Estimates for ideal, clean interfaces

When TmTl(111) (Pm-3m) on a MgF2(101) (P42/mnm) substrate is calculated with ML-predicted r2SCAN+rVV10 (remark: this method failed a lab check: work of separation), the W_sep is 1.11 J m-2.